# A fitted model's guesses for real and hypothetical materials (not calculations)

tetragonal Al$_{5}$Sc$_{4}$Sr (P4/mmm, no. 123) by ML-DFT (r2SCAN) → estimated band gap 0.00 eV
triclinic Cu$_{2}$F$_{3}$O (P-1, no. 2) by ML-r2SCAN+rVV10 and HSE06 → electronic permittivity 4.27